ML estimates for real and hypothetical materials (not calculations).

ZrNiSi₂ in Pmma, No. 51 / ML-r2SCAN / plasma energy ħω_p 3.30 eV
Ti₁₁Co₄Sr in P2/m, No. 10 / ML-r2SCAN / plasma energy ħω_p 1.89 eV
MnNiO₃ in P4/nmm, No. 129 / ML-r2SCAN / plasma energy ħω_p 1.84 eV
BiNi₂Sc₂ in P4/mbm, No. 127 / ML-r2SCAN / plasma energy ħω_p 4.19 eV